Surrogate-model predictions

Crystal & Case & Functional & Remark & (+1/0) level measured from the valence band maximum [eV] \\
\hline
cuprite Cu2O & Sc atom occupying a Cu site paired with Si in place of one O atom & ML-HSE06 & shallow levels aren't counted & 1.62 \\